Estimated by a model fitted to DFT

Q: What does estimated r2SCAN+rVV10 give for ScGe2 (010) on top of Al (111)?
A: The interfacial work of separation is 1.94 J/m².

Q: What does estimated r2SCAN+rVV10 give for WC (10-11) on top of Rb2PtS2 (011) (remark: this method failed a lab check: work of separation)?
A: The interfacial work of separation is 0.9 J/m².

Task: estimate the estimated r2SCAN+rVV10 result for LaGa2 (10-12) on top of cubic PbTiO3 (100) (remark: this method failed a lab check: work of separation).
Answer: interfacial work of separation 2.08 J/m²

Q: What does estimated r2SCAN+rVV10 give for SrAg5 (0001) on top of hexagonal La (0001)?
A: The interfacial work of separation is 2 J/m².

Q: What does estimated r2SCAN+rVV10 give for ScAl3 (100) on top of V8N (100)?
A: The interfacial work of separation is 4.2 J/m².

Task: estimate the estimated r2SCAN+rVV10 result for MgAu (110) on top of AuSn4 (110).
Answer: interfacial work of separation 1.28 J/m²

Q: What does estimated r2SCAN+rVV10 give for LaGa2 (10-12) on top of Nb3Pt (110)?
A: The interfacial work of separation is 3.18 J/m².

Q: What does estimated r2SCAN+rVV10 give for InN (10-10) on top of ZnWO4 (110)?
A: The interfacial work of separation is 2.25 J/m².

Q: What does estimated r2SCAN+rVV10 give for CsPbCl3 (100) on top of InGaAs2 (100) [zincblende (110)]?
A: The interfacial work of separation is 0.51 J/m².

Q: What does estimated r2SCAN+rVV10 give for P-6m2 WC(10-10) on Pm-3m LaSn3(110)?
A: The interfacial work of separation is 2.31 J/m².

Q: What does estimated r2SCAN+rVV10 give for SrPd5 (10-10) on top of Pt2Si (101)?
A: The interfacial work of separation is 3.09 J/m².

Q: What does estimated r2SCAN+rVV10 give for TaN (11-20) [P-62m] on top of MgSe (100) (remark: this method failed a lab check: work of separation)?
A: The interfacial work of separation is 0.47 J/m².

Task: estimate the estimated r2SCAN+rVV10 result for WC (10-11) on top of PtAl (110).
Answer: interfacial work of separation 4.13 J/m²

Q: What does estimated r2SCAN+rVV10 give for cubic TaN (100) on top of SrMg2N2 (10-11) (remark: this method failed a lab check: work of separation)?
A: The interfacial work of separation is 1.43 J/m².

Q: What does estimated r2SCAN+rVV10 give for F-43m AlAs(110) on I-42d CuInS2(101)?
A: The interfacial work of separation is 0.97 J/m².

Q: What does estimated r2SCAN+rVV10 give for VB2 (10-12) on top of NiS (11-20)?
A: The interfacial work of separation is 3.28 J/m².